{"compound": "ScZrIrAg", "space_group": "F-43m", "method": "ML-r²SCAN", "ħω_p [eV]": 4.53}